Machine-learning estimates, not calculations

ML-predicted r2SCAN+rVV10 gives Fm-3m Au(111) on Fm-3m LaS(100) an interfacial work of separation of 1.92 J/m^2.
ML-predicted r2SCAN+rVV10 gives cubic ZnAl₂O₄ (100)/tetragonal LaOCl (001) an interfacial work of separation of 1.42 J/m^2.
ML-predicted r2SCAN+rVV10 gives fcc Pt (111)/antiperovskite Ti₃InN (111) an interfacial work of separation of 5.47 J/m^2.
ML-predicted r2SCAN+rVV10 gives tetragonal BaTiO₃ (100)/orthorhombic KO (110) an interfacial work of separation of 1.36 J/m^2.
ML-predicted r2SCAN+rVV10 gives Fm-3m Au(110) on Pm-3m AuZn(110) an interfacial work of separation of 2.37 J/m^2.
ML-predicted r2SCAN+rVV10 gives Cmcm ZrSi(010) on Fd-3m HfW2(111) an interfacial work of separation of 4.73 J/m^2.
ML-predicted r2SCAN+rVV10 gives cubic Nb₃Sn (110)/cubic CaTe (100) (remark: this method failed a lab check: work of separation) an interfacial work of separation of 1.42 J/m^2.
ML-predicted r2SCAN+rVV10 gives Fm-3m NbC(100) on Fm-3m TiN(100) an interfacial work of separation of 1.27 J/m^2.
ML-predicted r2SCAN+rVV10 predicts that tetragonal CoGa₃ (001)/tetragonal SrHBr (001) (remark: this method failed a lab check: work of separation) has an interfacial work of separation of 0.4 J/m^2.
ML-predicted r2SCAN+rVV10 predicts that Fm-3m Al(111) on Fm-3m KI(100) (remark: this method failed a lab check: work of separation) has an interfacial work of separation of 0.27 J/m^2.
ML-predicted r2SCAN+rVV10 gives Pm-3m MgAg(110) on F-43m CdTe(111)B (remark: this method failed a lab check: work of separation) an interfacial work of separation of 0.83 J/m^2.
ML-predicted r2SCAN+rVV10 predicts that hexagonal MoN (101̄0)/cubic RuS₂ (100) (remark: this method failed a lab check: work of separation) has an interfacial work of separation of 1.81 J/m^2.
ML-predicted r2SCAN+rVV10 gives orthorhombic Ag₂BaSnSe₄ (010)/trigonal CaZn₂P₂ (0001) an interfacial work of separation of 0.43 J/m^2.
ML-predicted r2SCAN+rVV10 gives rock-salt InTe (111)/cubic LuS (100) an interfacial work of separation of 1.26 J/m^2.
ML-predicted r2SCAN+rVV10 gives Im-3m W(100) on I4/mcm W2B(001) an interfacial work of separation of 6.18 J/m^2.
ML-predicted r2SCAN+rVV10 gives cubic MgAl₂O₄ (110)/cubic TiNiSn (110) an interfacial work of separation of 2.11 J/m^2.
ML-predicted r2SCAN+rVV10 predicts that orthorhombic FeAl₃Si₂ (001)/monoclinic HfTe₃ (001) has an interfacial work of separation of 0.96 J/m^2.
ML-predicted r2SCAN+rVV10 gives orthorhombic RuP₂ (101)/tetragonal AgGaS₂ (101) an interfacial work of separation of 1.24 J/m^2.
ML-predicted r2SCAN+rVV10 predicts that Cmcm CaAg(010) on F-43m ScPdSb(110) (remark: this method failed a lab check: work of separation) has an interfacial work of separation of 1.66 J/m^2.
ML-predicted r2SCAN+rVV10 predicts that cubic HfRu (100)/cubic ScAl₃ (100) has an interfacial work of separation of 4.71 J/m^2.
ML-predicted r2SCAN+rVV10 predicts that Pnma SrNbO3(101) on P-421m BaTe3(001) (remark: this method failed a lab check: work of separation) has an interfacial work of separation of 1.43 J/m^2.
ML-predicted r2SCAN+rVV10 predicts that I41/amd Sn(100) on Cmcm BaZnOS(001) (remark: this method failed a lab check: work of separation) has an interfacial work of separation of 0.54 J/m^2.
ML-predicted r2SCAN+rVV10 gives perovskite GdScO₃ (110)/orthorhombic MgTi₂O₅ (110) an interfacial work of separation of 1.8 J/m^2.
ML-predicted r2SCAN+rVV10 predicts that SiO₂ (001) [P4₁2₁2]/trigonal CaZn₂As₂ (0001) has an interfacial work of separation of 1.13 J/m^2.
ML-predicted r2SCAN+rVV10 gives fluorite-type PtIn₂ (111)/hexagonal SrAg₅ (101̄0) an interfacial work of separation of 1.65 J/m^2.
ML-predicted r2SCAN+rVV10 gives cubic LaB₆ (111)/δ-ZnCl₂ (110) (remark: this method failed a lab check: work of separation) an interfacial work of separation of 0.73 J/m^2.
ML-predicted r2SCAN+rVV10 predicts that cubic Si (111)/orthorhombic CaSO₄ (001) has an interfacial work of separation of 0.67 J/m^2.
ML-predicted r2SCAN+rVV10 gives tetragonal CuAl₂ (110)/cubic CdS (111)A (remark: this method failed a lab check: work of separation) an interfacial work of separation of 1.12 J/m^2.
ML-predicted r2SCAN+rVV10 gives cubic TiIr₃ (110)/monoclinic Sr₂Ru₃O₁₀ (101̄) an interfacial work of separation of 4.21 J/m^2.
ML-predicted r2SCAN+rVV10 gives tetragonal MoO₂ (001)/cubic MgPd (100) an interfacial work of separation of 2.15 J/m^2.
ML-predicted r2SCAN+rVV10 gives the Re (0001)/lithiophosphate-type Li₃PO₄ (110) interface (remark: this method failed a lab check: a work of adhesion's change between two substrates) an interfacial work of separation of 0.67 J/m^2.
ML-predicted r2SCAN+rVV10 predicts that P63/mmc Ti3Al(0001) on R-3 MgPSe3(0001) (remark: this method failed a lab check: work of separation) has an interfacial work of separation of 2.27 J/m^2.